Machine-learning estimates for possibly hypothetical materials (not calculations).

When 2L-VNi2Te2 is calculated with ML-r2SCAN+rVV10 (remark: this method failed a lab check), the separation work is 0.381 J/m². When K2TiO2 (P212121) (at 300 K) is calculated with ML-r2SCAN meta-GGA, the isotopically pure lattice thermal conductivity is 1.48 W m⁻¹ K⁻¹. We ran ML-r2SCAN+U on Sc5Mo2O12 (Pmn2_1, No. 31) and found that its incompressibility is 189 GPa. We ran ML-r2SCAN meta-GGA on Y2MgZrO6 (P21/c) and found that its optical dielectric constant is 4.11.